Surrogate-model predictions for materials that may not exist (not simulated directly):

Crystal & Space group & System & Method & Remark & Result \\
\hline
orthorhombic LaAsSe$_{3}$ & Pna2$_{1}$ & (2 1 0) facet & ML-r2SCAN+rVV10 & - & surface energy per unit area 0.51 J m⁻² \\
Sr6Sc10Cr3W3S12O18 & C2/c & - & ML-r2SCAN+U & - & effective mass of holes 7.3 m_0 \\
In0.1875Al0.8125N/In0.375Al0.625N on GaN(0001) & - & - & ML-HSE06 + SOC & this method failed a lab check & valence band offset ΔE$_{v}$ (positive if lower in the second layer) -0.37 eV \\
triclinic Ga$_{2}$Ge$_{2}$AsTe & P-1 & - & ML-r2SCAN+rVV10 & - & Tr(κ$_{L}$)/3 of the isotopically pure material at room temperature (BTE, r2SCAN functional) 11.5 W m-1 K-1 \\